# A fitted model's guesses for known or invented materials

amorphous Ge23Se54S23 by ML-r2SCAN+rVV10 (remark: a learned potential made the glass) -> Young's modulus 12 GPa
amorphous Ge4Te41Se55 by ML-r2SCAN+rVV10 (remark: a learned potential made the glass) -> Young's modulus 16 GPa
Sn-Ga-Zn-O glass (cation ratio Sn:Ga:Zn = 56:34:10) by ML-r2SCAN+rVV10 (remark: a learned potential made the glass) -> Young's modulus 127 GPa
amorphous Co76Hf11Al7W6 oxide by ML-r2SCAN+rVV10 (remark: a learned potential made the glass) -> Young's modulus 106 GPa
Si₀.₇₂₁N₀.₂₇₉:H glass (39 at.% H, 1.477 g/cc) by ML-r2SCAN+rVV10 (remark: a learned potential made the glass) -> Young's modulus 33 GPa
amorphous Si52Al31K17 oxide by ML-r2SCAN+rVV10 (remark: a learned potential made the glass) -> Young's modulus 58 GPa
Si₂₄.₇Ti₁₃.₉O₂₉.₄N₃₁.₉ glass by ML-r2SCAN+rVV10 (remark: a learned potential made the glass) -> Young's modulus 148 GPa
amorphous W62Zr38 oxide by ML-r2SCAN+rVV10 (remark: a learned potential made the glass) -> Young's modulus 52 GPa
copper-nitrogen glass (78 at.% Cu and 22 at.% N, 2.395 g/cc) by ML-r2SCAN+rVV10 (remark: a learned potential made the glass) -> Young's modulus 105 GPa
B₀.₅₄₃C₀.₄₅₇:H glass (30 at.% H, 2.187 g/cc) by ML-r2SCAN+rVV10 (remark: a learned potential made the glass) -> Young's modulus 253 GPa
In-Na-W-O glass (cation ratio In:Na:W = 62:28:10) by ML-r2SCAN+rVV10 (remark: a learned potential made the glass) -> Young's modulus 78 GPa
amorphous Te64Sr36 oxide by ML-r2SCAN+rVV10 (remark: a learned potential made the glass) -> Young's modulus 39 GPa
amorphous Ge39Sb37Se24 by ML-r2SCAN+rVV10 (remark: a learned potential made the glass) -> Young's modulus 38 GPa
Ta-Ti-Sr-O glass (cation ratio Ta:Ti:Sr = 51:40:9) by ML-r2SCAN+rVV10 (remark: a learned potential made the glass) -> Young's modulus 95 GPa
La-doped HfO₂ glass (6 cation % La) by ML-r2SCAN+rVV10 (remark: a learned potential made the glass) -> Young's modulus 145 GPa
Hf₃₃.₇Al₁.₄O₅₅.₈N₉.₁ glass by ML-r2SCAN+rVV10 (remark: a learned potential made the glass) -> Young's modulus 158 GPa
amorphous Ca63P31B6 by ML-r²SCAN (remark: a learned potential made the glass; the modulus is about 15% above a fully relaxed glass's) -> Young's modulus 36 GPa
glassy iridium-titanium-tantalum (79 at.% Ir, 15 at.% Ti and 6 at.% Ta) by ML-r²SCAN (remark: a learned potential made the glass; the modulus is about 15% above a fully relaxed glass's) -> Young's modulus 186 GPa
Al/Sr-doped SiO₂ glass (17 cation % Al and 7 cation % Sr) by ML-r2SCAN+rVV10 (remark: a learned potential made the glass) -> Young's modulus 69 GPa
amorphous Sb28Si35Se37 by ML-r2SCAN+rVV10 (remark: a learned potential made the glass) -> Young's modulus 31 GPa
P₂₆.₃Ga₈.₃Zn₃O₂₅N₃₇.₅ glass by ML-r2SCAN+rVV10 (remark: a learned potential made the glass) -> Young's modulus 132 GPa
glassy cobalt-tantalum-silicon (66 at.% Co, 28 at.% Ta and 6 at.% Si) by ML-r²SCAN (remark: a learned potential made the glass; the modulus is about 15% above a fully relaxed glass's) -> Young's modulus 175 GPa
Si₂₈.₃Mg₁₂.₄Y₂.₁O₂₆.₈N₃₀.₃ glass by ML-r2SCAN+rVV10 (remark: a learned potential made the glass) -> Young's modulus 157 GPa
Si₀.₃₄₃C₀.₅₄₃N₀.₁₁₄:H glass (30 at.% H, 2.226 g/cc) by ML-r2SCAN+rVV10 (remark: a learned potential made the glass) -> Young's modulus 149 GPa